Estimates, from a fitted model

Columns: ML-estimated band-gap energy [eV]; ML-estimated microhardness [GPa]; ML-estimated Debye temperature θ_D [K]
K2MoSe4, 1.76, 0.9, 147
Sr2MgTaO6, 4.51, 11, 479
Mg0.5Ba1.5SmInSe5, 2.24, 2.6, 211
NaCd4Sb3 [P63/mmc], 0.35, 0.9, 137
Ba3Bi2WO9, 2.64, 4.1, 267
MgSe0.4S0.6, 4.69, 2.3, 443
AlAs0.2Sb0.8, 1.58, 4.2, 307
AsGdNaSbSn, 0.38, 2.5, 204
KYCdSe3, 2.55, 1.4, 195
NaAlSn3Se8, 1.77, 1.8, 178
Cd3Bi6S10I [Pnma], 1.30, 1.1, 186
NaCeP2Se5.94S0.06, 1.86, 1.9, 188
V2Bi3Te2Br3O12, 2.16, 2.7, 223
Dy2Ru2O5S2, 0.80, 9, 351
GdB(TaO4)2, 4.87, 9, 436
Sr2C(HgO)2, 1.77, 2.8, 199
Cs6SI4, 3.83, 0.41, 111
BaCdGeSe4, 2.55, 2.0, 186
SrHfGe0.99Si0.01O5, 5.15, 6.8, 408
LiLa2Zn7P7, 0.64, 4.6, 350
Na2Cd3S4 [C2/c], 2.74, 1.1, 228
FeSI, 1.61, 2.0, 190
CsPbCl2.11F0.89, 3.36, 0.71, 152
Na2CuAsSe3, 1.67, 1.2, 196